Calculated results with some random noise added

InGaZnO4 (P2/m, No. 10), vacancy–H defect pair (V_Zn–H_i), an ordered alloy
functional: approximate HSE06 hybrid DFT
remark: the host may rearrange around v_Zn–H_i(+2); a lower state of v_Zn–H_i(+2) may be missing; the host may rearrange around v_Zn–H_i(+1)
E(1+/2+) - E_VBM: 0.68 eV

α-quartz SiO2 (P3221, No. 154), C–Li defect pair (C_Si–Li_i)
functional: approximate HSE06 hybrid DFT
remark: C_Si–Li_i can rearrange into a lower defect; the host may rearrange around Li_i(-1)
binding energy of the complex (positive means attraction) for C_Si⁰ + Li_i¹⁻ → (C_Si–Li_i)¹⁻: 2.44 eV

wurtzite ZnO, N–Zn defect pair (N_O–Zn_i)
functional: approximate HSE06 hybrid DFT
E(1+/2+) - E_VBM: 0.13 eV

diamond cubic Si, substitutional Ag atom (AgSi)
functional: approximate HSE06 hybrid DFT
remark: at or just beyond a band edge in HSE06
E(1+/2+) - E_VBM: -0.29 eV

3C-GaP, O–O defect pair (OP–OP)
functional: approximate HSE06 hybrid DFT
remark: the host may rearrange around O_P–O_P(0)
binding energy of the complex (positive means attraction) for neutral pair from neutral constituents: 1.96 eV

cassiterite (SnO2), Al–Zn defect pair (AlSn–ZnSn)
functional: approximate HSE06 hybrid DFT
E(3-/2-) - E_VBM: 2.39 eV

Al2O3 (C2/m, No. 12), migration of the Fe_Al–V_Al pair, θ-phase, q = -3, unpaired electrons: 5
functional: approximate HSE06 hybrid DFT
migration barrier E_m in the [0 1 0] direction: 2.52 eV

β-Ga2O3 (C2/m, No. 12), Al–Ge defect pair (AlGa–GeGa)
functional: approximate HSE06 hybrid DFT
binding energy of the complex (positive means attraction) for neutral pair from neutral constituents: -0.38 eV